In place of calculations or measurements, all entries below give a machine-learned model's estimate of what the named method would yield. Some random noise has been added.

This section concerns SrMoO4(112) (scheelite structure) coated with Pt(001), with a sheet density of 9.3e14 N atoms per cm² at the boundary (remark: this method failed a lab check: a work of adhesion's change between two substrates), whose work of separation after relaxation in surrogate r2SCAN+rVV10 is 0.2 J/m2.
In the surrogate r2SCAN+rVV10 description of Cu3Au(111) deposited over H at a coverage of 1/3 ML on SrO(001) (rock salt structure) (remark: this method failed a lab check: a work of adhesion's change between two substrates), the relaxed separation work (lower of the values for leaving the impurity on the film or on the substrate) is 1.28 J/m2.
If you need the work of separation (relaxed separated slabs minus the joined interface, per unit area, with the impurity on its preferred side) for the interface between Ru(0001) and quartz-type GeO2(0001) containing an amount of C equivalent to 2/3 ML (remark: not checked against measurements), surrogate r2SCAN gives 0.0 J/m2.
The surrogate r2SCAN+rVV10 functional places the interfacial work of separation (both surfaces relaxed, impurity retained by the one that binds it more strongly) for the Rh(001)/AlF3(10-10) (rhombohedral trifluoride structure) junction incorporating 7.5 N atoms per square nanometre (remark: this method failed a lab check: a work of adhesion's change between two substrates) at about 0.21 J/m2.
Surrogate r2SCAN+rVV10 predicts the work of adhesion (energy per area to part the interface into relaxed surfaces, leaving the impurity where the energy is lower) for MoN-ended δ-MoN-type MoN(11-20) covered first with 1.1e15 Ti atoms per square centimetre and then with Au(111) (remark: this method has passed no lab check, and failed one on pairs that react) to be 4.6 J/m2.
When a layer of Os(0001) on a substrate of VB(111) (CrB structure) with 3.8e14 F atoms per square centimetre sandwiched between them (remark: this method has passed no lab check, and failed one on pairs that react) is treated with surrogate r2SCAN+rVV10, the relaxed separation work is 2.8 J/m2.
Property: relaxed interfacial work of separation; system: Fe(110) in contact with BaO-ended cubic perovskite-type BaTiO3(001) across an interface containing H at an areal density of 3.2 nm^-2 (remark: not checked against measurements); surrogate r2SCAN value: 0.52 J/m².
Using surrogate r2SCAN, we find that the relaxed work of separation (cost per unit area of detaching the film, with the impurity on the more favourable face) for Hf(0001) in contact with Ta2C(01-11) (anti-CdI2 structure) across an interface containing a sheet density of 8.6e14 Al atoms per cm² (remark: not checked against measurements) is about 3.44 J/m².
If surrogate r2SCAN is used for the Au(111)/TaSi2(11-21) (C40 structure) interface after the addition of an amount of Al equivalent to 0.19 ML (remark: not checked against measurements), the resulting relaxed separation work is 2.00 J/m2.
Q: What is the surrogate r2SCAN relaxed work of separation (cost per unit area of detaching the film, with the impurity on the more favourable face) for an interface holding H at a coverage of 2/3 ML between Al(111) and MgB-ended aluminium diboride-type MgB2(10-14) (remark: not checked against measurements)? A: 0.8 J/m².
For a system consisting of SnO2(110) (rutile structure) covered first with 3.1 atoms/nm² of H and then with Pt(111) (remark: not checked against measurements), the surrogate r2SCAN impurity-modified work of separation is 0.8 J/m2.
Note that the surrogate r2SCAN film-substrate work of separation (including relaxation, with the impurity remaining on the surface where it is more stable) for Ni(111) on baddeleyite-type HfO2(001) with B at 7.6 atoms per nm² where the two meet (remark: not checked against measurements) is about 1.86 J/m².
